Rough figures, taken from calculations and perturbed at random

approximate HSE06 predicts that N on O's site next to Ta on Hf's site in HfO2 (Pca21) (remark: some electrons of N_O–Ta_Hf(-6) may be the host's own; N_O–Ta_Hf(-6) may not be converged; some electrons of Ta_Hf(-5) may be the host's own; Ta_Hf(-5) may not be converged) has a binding energy Eb ((N_O–Ta_Hf)′′′′′′ from N_O′ + Ta_Hf′′′′′, energy released on pairing) of -0.99 eV.